Estimates for ideal, clean interfaces

Task: estimate the ML-r2SCAN+rVV10 result for F-43m TaRuSb(100) on Pm-3m SrTiO3(100).
Answer: interface separation energy 1.6 J/m2

Q: What does ML-r2SCAN+rVV10 give for ThO2(111) with a CaO(100) overlayer?
A: The interface separation energy is 0.9 J/m2.

Q: What does ML-r2SCAN+rVV10 give for ZrGeO4(001) with a MoB(001) overlayer (remark: this method failed a lab check: work of separation)?
A: The interface separation energy is 1.2 J/m2.

Q: What does ML-r2SCAN+rVV10 give for ScAlN2(010) [wurtzite (10-10)] with a BaBr2(001) overlayer?
A: The interface separation energy is 1 J/m2.

Q: What does ML-r2SCAN+rVV10 give for I4/m Nb5Se4(110) on P-6m2 NbN(10-10)?
A: The interface separation energy is 1.1 J/m2.

Task: estimate the ML-r2SCAN+rVV10 result for CuS2(100) with a Ti3AlC(100) overlayer.
Answer: interface separation energy 4.1 J/m2

Task: estimate the ML-r2SCAN+rVV10 result for Fd-3m ScNi2(110) on P63/mmc Ti3Al(0001).
Answer: interface separation energy 4.3 J/m2

Q: What does ML-r2SCAN+rVV10 give for P6/mmm ScB2(0001) on Pmn21 Cu2HgSiSe4(110) (remark: this method failed a lab check: work of separation)?
A: The interface separation energy is 2.5 J/m2.

Task: estimate the ML-r2SCAN+rVV10 result for CeO2(110) with a V3Si(110) overlayer (remark: this method failed a lab check: work of separation).
Answer: interface separation energy 3.5 J/m2

Task: estimate the ML-r2SCAN+rVV10 result for Ir(111) on MgSiN2(100) (β-NaFeO2 structure) (remark: this method failed its lab check).
Answer: work of interfacial separation per unit area 2.5 J/m2

Q: What does ML-r2SCAN+rVV10 give for R-3m Bi4Se3(0001) on Fm-3m CoSi2(111)?
A: The interface separation energy is 0.8 J/m2.

Q: What does ML-r2SCAN+rVV10 give for RbTbS2(10-11) with a PrSF(001) overlayer?
A: The interface separation energy is 0.4 J/m2.

Task: estimate the ML-r2SCAN+rVV10 result for ThSe2(100) with a TiN(100) overlayer (remark: this method failed a lab check: work of separation).
Answer: interface separation energy 0.8 J/m2

Q: What does ML-r2SCAN+rVV10 give for P63/mmc Ti2AlN(0001) on Fm-3m Ir(110)?
A: The interface separation energy is 6.3 J/m2.

Q: What does ML-r2SCAN+rVV10 give for RbI(100) with a Cs2GeF6(111) overlayer?
A: The interface separation energy is 0.2 J/m2.

Task: estimate the ML-r2SCAN+rVV10 result for Li2S(111) with a Fe(110) overlayer (remark: this method failed a lab check: work of separation).
Answer: interface separation energy 0.7 J/m2

Q: What does ML-r2SCAN+rVV10 give for FeCo(110) with a Mo2N(100) overlayer?
A: The interface separation energy is 3.9 J/m2.

Task: estimate the ML-r2SCAN+rVV10 result for SrAgP(10-10) with a TiB2(10-12) overlayer (remark: this method failed a lab check: work of separation).
Answer: interface separation energy 2.1 J/m2

Q: What does ML-r2SCAN+rVV10 give for P63/mmc Nb2AlC(0001) on F-43m SiC(110) (remark: this method failed a lab check: work of separation)?
A: The interface separation energy is 4.4 J/m2.

Q: What does ML-r2SCAN+rVV10 give for Fd-3m LaPt2(110) on R-3m KLaTe2(11-20) (remark: this method failed a lab check: work of separation)?
A: The interface separation energy is 1.3 J/m2.

Task: estimate the ML-r2SCAN+rVV10 result for P63/mmc TiSe(10-10) on Pm-3m TmAu(100).
Answer: interface separation energy 2.1 J/m2

Task: estimate the ML-r2SCAN+rVV10 result for P4/mmm TiAl(001) on F-43m VFeSb(110) (remark: this method failed a lab check: work of separation).
Answer: interface separation energy 4.1 J/m2

Q: What does ML-r2SCAN+rVV10 give for trigonal SiO2(10-10) with a HfMo2(110) overlayer (remark: this method failed a lab check: work of separation)?
A: The interface separation energy is 3.5 J/m2.

Q: What does ML-r2SCAN+rVV10 give for HfN(100) with a DyH2(111) overlayer?
A: The interface separation energy is 1.8 J/m2.

Task: estimate the ML-r2SCAN+rVV10 result for LaB6(111) with an Ag3Sn(100) overlayer.
Answer: interface separation energy 1.3 J/m2

Task: estimate the ML-r2SCAN+rVV10 result for TaAs2(20-1) with a Pb(111) overlayer.
Answer: interface separation energy 1.3 J/m2

Task: estimate the ML-r2SCAN+rVV10 result for ScAs(100) with a Pt2Si(112) overlayer.
Answer: interface separation energy 1.7 J/m2

Q: What does ML-r2SCAN+rVV10 give for BaSiO3(001) with a NbSi2(0001) overlayer (remark: this method failed a lab check: work of separation)?
A: The interface separation energy is 0.8 J/m2.

Task: estimate the ML-r2SCAN+rVV10 result for Pd2B(101) with a NiAs(10-11) overlayer.
Answer: interface separation energy 2.7 J/m2

Q: What does ML-r2SCAN+rVV10 give for bcc W(110) with a Cu15Si4(110) overlayer?
A: The interface separation energy is 4.2 J/m2.

Q: What does ML-r2SCAN+rVV10 give for YbHg(111) with a TbHg(111) overlayer?
A: The interface separation energy is 2.6 J/m2.

Q: What does ML-r2SCAN+rVV10 give for Ba2ZnN2(001) with a CuS2(100) overlayer (remark: this method failed a lab check: work of separation)?
A: The interface separation energy is 1 J/m2.